Machine-learning estimates, not calculations

1. 3C-SiC, pair made of a phosphorus substitutional on silicon and a manganese substitutional on carbon: surrogate HSE06 (remark: shallow levels aren't counted) transition level below conduction band (+1/0) 0.1 eV
2. InGaZnO4 (P2/m), Lu on Zn's site next to interstitial O, an ordered alloy: ML-estimated HSE06 binding energy (positive if they attract) (Lu_Zn(+1) + O_i(0) → Lu_Zn–O_i(+1)) 0.28 eV
3. CuAu-I ordered In0.5Ga0.5As, nearest-neighbor Si_Ga–N_i pair, ordered arrangement of the alloy atoms: ML-predicted HSE06 binding energy (positive if they attract) (Fermi level at mid-gap) 0.74 eV
4. monoclinic HfO2 (No. 14), nearest-neighbor Cu_i–K_i pair: surrogate HSE06 binding energy (positive if they attract) (Cu_i(-1) + K_i(+1) → Cu_i–K_i(0)) 0.62 eV
5. HfZrO4 (Pc), C on O's site next to Cu on Zr's site, an ordered alloy: ML-HSE06 binding energy (positive if they attract) (C_O(+5) + Cu_Zr(-2) → C_O–Cu_Zr(+3)) 4.5 eV
6. diamond-cubic Ge, nearest-neighbor P_Ge–Cu_i pair: estimated HSE06 binding energy (positive if they attract) (Fermi level at the conduction band's bottom) 0.12 eV
7. α-quartz SiO2 (P3221), interstitial H next to interstitial vanadium (V, which isn't a vacancy): ML-HSE06 binding energy (positive if they attract) (H_i(-1) + vanadium_i(+1) → H_i–vanadium_i(0)) 2.47 eV
8. BeO (P63mc), Fe migration by the interstitial mechanism, wurtzite, charge +3: estimated r²SCAN migration barrier 1.89 eV
9. antiferrodistortive SrTiO3, nearest-neighbor Li_Ti–S_O pair: ML-HSE06 binding energy (positive if they attract) (Fermi level at mid-gap) 0.61 eV
10. C-type Y2O3, nearest-neighbor Ba_Y–In_Y pair: surrogate HSE06 binding energy (positive if they attract) (Ba_Y(-1) + In_Y(0) → Ba_Y–In_Y(-1)) 0.28 eV
11. zircon (ZrSiO4), nearest-neighbor In_Zr–Re_Zr pair: surrogate HSE06 binding energy (positive if they attract) (between neutral defects) 3.81 eV
12. 3C-GaP, nearest-neighbor As_Ga–Lu_Ga pair: ML-estimated HSE06 binding energy (positive if they attract) (As_Ga(0) + Lu_Ga(0) → As_Ga–Lu_Ga(0)) 0.25 eV